{"formula": "MgGeIrO6", "sg": "P-31c", "xc": "ML-HSE06", "static permittivity": 17}
{"formula": "a-Si0.7Y0.25Al0.05O1.15N0.47", "xc": "an ML model of a learned potential", "density [g/cm³]": 3.3}
{"formula": "Ru", "sg": "P63/mmc", "case": "barium dissolved at low concentration", "xc": "ML-r2SCAN", "heat of solution from its element [eV]": 6.1}
{"formula": "Ru2Si/β-Ga2O3 (010) metal-semiconductor junction", "xc": "ML-r2SCAN with HSE06 band edges", "remark": "this method failed a lab check", "electron barrier [eV]": 0.6}